WSn4GeO9 (space group I-4) by ML-hybrid DFT (HSE06) => predicted energy band gap 3.17 eV
SnCaSe2 (221) (space group C2/c) by ML-r2SCAN+rVV10 => VBM depth below vacuum 4.27 eV
BaSm2Te4 (space group P-31m) by ML-DFT (r2SCAN) => average electron effective mass 0.49 m₀
non-crystalline Si0.51Sc0.27Al0.22O1.76 by ML-DFT (r2SCAN) (remark: a learned potential made the glass) => predicted E_g including tail states 4.30 eV
La9Mo4C (space group P63/mmc), (10-10) surface by ML-RPBE => ΔE_N (RPBE) -2.17 eV
non-crystalline aluminum hafnium tantalum silicon oxynitride (Hf/(Al+Hf+Ta+Si) = 0.36, Ta/(Al+Hf+Ta+Si) = 0.19, Si/(Al+Hf+Ta+Si) = 0.08, N/(N+O) = 0.11) by ML-r2SCAN with HSE06's shift (remark: a learned potential made the glass; this method failed a lab check) => predicted Tauc gap 4.35 eV
non-crystalline silicon aluminum yttrium oxynitride (Al/(Si+Al+Y) = 0.29, Y/(Si+Al+Y) = 0.06, N/(N+O) = 0.22) by ML-hybrid DFT (HSE06) (remark: a learned potential made the glass) => predicted E_g including tail states 4.76 eV
Pt6Pd3Zr2La (space group P4/mmm) by ML-DFT (r2SCAN) => formation energy from the elements -0.98 eV atom⁻¹
Ni7CoMn16 (space group P-3m1) by ML-DFT (r2SCAN) => B_0 122 GPa
hexagonal MoN(10-10)/cubic RbBr(110) stack by ML-r2SCAN+rVV10 with HSE06 band edges (remark: this method failed a lab check) => n-type SBH 1.54 eV
Ca2CuAs2O8 (310) (space group C2/m), from the bulk band edges by ML-DFT (r2SCAN) => VBM depth below vacuum 7.17 eV
ZrSi on AlGaN2(000-1) by ML-DFT (r2SCAN) => interfacial energy 0.64 J m⁻²
Zn2Cu3La4 (space group P2/m) by ML-DFT (r2SCAN) => predicted energy band gap 0.00 eV
Ag3YTe3 (space group R-3) by ML-DFT (r2SCAN) => m_h 0.45 m₀
amorphous Zn70Ge26In4 oxide by ML-r2SCAN+rVV10 (remark: a learned potential made the glass) => material density 5.26 g/cm^3
cubic RuAl(100)/orthorhombic PdF4(100) stack by ML-r2SCAN+rVV10 with HSE06 band edges (remark: this method failed a lab check) => n-type SBH 0.97 eV
In5Pt3 (space group P63/mmc) by ML-DFT (r2SCAN) => predicted energy band gap 0.00 eV
ordered Cs0.5Na0.5C (space group Pbcm) by ML-DFT (r2SCAN) => direction-averaged coefficient of linear thermal expansion (CLTE) at 300 K 30.6 10⁻⁶/K
Y2In/CdTe(001) Schottky contact by ML-r2SCAN with HSE06 band edges (remark: this method failed a lab check) => n-type SBH -0.01 eV
Tl2Mg5Ba (space group Immm) by ML-DFT (r2SCAN) => modulus of rigidity (G) 22.0 GPa
InGeAsSe (space group P3m1), absolute temperature 300 K by ML-r2SCAN+rVV10 => monoisotopic lattice thermal conductivity 12.5 W m⁻¹ K⁻¹
HgMgTeSe (space group P31m), Li on Hg's site by ML-hybrid DFT (HSE06) (remark: further charges may be stable) => (0/-1) acceptor level above the valence band 0.04 eV
Zn9Ba3Ge3Te2Se13 (space group C2/m) by ML-hybrid DFT (HSE06) => predicted energy band gap 1.93 eV
MoCu2Se4 (space group I-42m), absolute temperature 300 K by ML-r2SCAN+rVV10 => monoisotopic lattice thermal conductivity 5.1 W m⁻¹ K⁻¹